Surrogate-model predictions

According to estimated r2SCAN+rVV10, Pm-3m TbHg(100) on a Cmcm YSi(001) substrate has an ideal work of separation (W_sep) of 2.1 J/m^2.
At the estimated r2SCAN+rVV10 level, Pnma Pt3Ge2(001) on a Pm-3m ZrIr3(100) substrate shows an ideal work of separation (W_sep) of 3.9 J/m^2.
At the estimated r2SCAN+rVV10 level, Cmcm ScGe(010) on a P63/mmc Zr(0001) substrate shows an ideal work of separation (W_sep) of 2.7 J/m^2.
According to estimated r2SCAN+rVV10, R-3m HgIn(10-14) on a Fm-3m CoO(100) substrate (remark: this method failed a lab check: work of separation) has an ideal work of separation (W_sep) of 0.8 J/m^2.
According to estimated r2SCAN+rVV10, R3c BiFeO3(11-20) on a Pnma LaGaO3(100) substrate has an ideal work of separation (W_sep) of 2.9 J/m^2.
According to estimated r2SCAN+rVV10, Fdd2 Y3Ge5(011) on a Pm-3m BaMoO3(100) substrate has an ideal work of separation (W_sep) of 2.4 J/m^2.
At the estimated r2SCAN+rVV10 level, Pm-3m PaIr3(110) on P63/mmc LaSeF(10-12) (remark: this method failed a lab check: work of separation) shows an ideal work of separation (W_sep) of 2.2 J/m^2.
At the estimated r2SCAN+rVV10 level, C2/m NbTe2(20-1) on a P42/mnm CoF2(101) substrate (remark: this method failed a lab check: work of separation) shows an ideal work of separation (W_sep) of 0.4 J/m^2.